# Values estimated by a neural network for known or invented materials (not calculations)

compound  symmetry  functional  remark  result
Ti5CO2N2(100) slab  C2/m  ML-RPBE  -  adsorption energy of O by RPBE -1.1 eV
amorphous Mg51Si43Sc6 oxide  -  ML-DFT-r2SCAN  a learned potential made the glass  predicted gap with tail states 4.3 eV